Rough figures, taken from calculations and perturbed at random

compound, symmetry, case, theory, remark, result
α-quartz SiO2, P3221, interstitial F next to interstitial F, approximate hybrid DFT (HSE06), the host may rearrange around F_i–F_i(0), trap level E_t − E_v (0/2-) 3.02 eV
zinc-blende GaAs, F-43m, Zn on Ga's site next to interstitial H, approximate hybrid DFT (HSE06), at or just beyond a band edge in HSE06, trap level E_t − E_v (0/2-) 0.77 eV
GaN, -, (Li_Ga + Li_Ga) complex, approximate hybrid DFT (HSE06), the host may rearrange around Li_Ga–Li_Ga(-1), trap level E_t − E_v (-/3-) 1.73 eV
monoclinic HfO2, -, (S_O + H_i) complex, approximate hybrid DFT (HSE06), S_O–H_i(+5) may not be converged; a level of S_O–H_i may be missing, trap level E_t − E_v (5+/3+) 1.17 eV
2H-WS2, P63/mmc, C on S's site next to a vacancy of W, approximate hybrid DFT (HSE06), -, trap level E_t − E_v (0/-) 0.79 eV
monoclinic ZrO2, P21/c, Hf on Zr's site next to a vacancy of O, approximate hybrid DFT (HSE06), -, trap level E_t − E_v (0/-) 4.4 eV
4H-SiC, P63mc, S on C's site next to a vacancy of Si, approximate hybrid DFT (HSE06), S_C–v_Si can rearrange into a lower defect, trap level E_t − E_v (0/-) 1.99 eV
Si2N2O, Cmc21, vacancy of Si next to interstitial H, approximate hybrid DFT (HSE06), the host may rearrange around v_Si–H_i(-1), trap level E_t − E_v (-/2-) 2.94 eV
anatase TiO2, "I41/amd, No. 141", (Al_Ti + Mg_Ti) complex, approximate hybrid DFT (HSE06), the host may rearrange around Al_Ti–Mg_Ti(+1); a lower state of Al_Ti–Mg_Ti(+1) may be missing; the host may rearrange around Al_Ti–Mg_Ti(0), trap level E_t − E_v (+/0) 1.46 eV
beta-Ga2O3, -, (Li_Ga + N_O) complex, approximate hybrid DFT (HSE06), -, trap level E_t − E_v (2+/+) 2.11 eV
α-Al2O3, "R-3c, No. 167", (V_O + H_i) complex, approximate hybrid DFT (HSE06), -, trap level E_t − E_v (-/3-) 7.83 eV
cubic Sc2O3, Ia-3, Si on Sc's site next to Si on Sc's site, approximate hybrid DFT (HSE06), -, trap level E_t − E_v (2+/0) 5.11 eV
MgO, -, (N_O + Ti_Mg) complex, approximate hybrid DFT (HSE06), -, trap level E_t − E_v (0/-) 6.38 eV
beta-Si3N4, P63/m, Si on N's site next to a vacancy of N, approximate hybrid DFT (HSE06), -, trap level E_t − E_v (2-/3-) 5.2 eV
AlN, -, Cd_Al center, approximate hybrid DFT (HSE06), -, trap level E_t − E_v (0/-) 0.97 eV
Si, -, (In_Si + Zn_Si) complex, approximate hybrid DFT (HSE06), -, trap level E_t − E_v (0/-) 0.49 eV